Estimated by a model fitted to DFT

Q: What does estimated HSE06 give for Te on O's site next to interstitial H in monoclinic HfO2 (P21/c) (remark: shallow levels aren't counted)?
A: The transition level ε(+5/+3) measured from the VBM is 1.05 eV.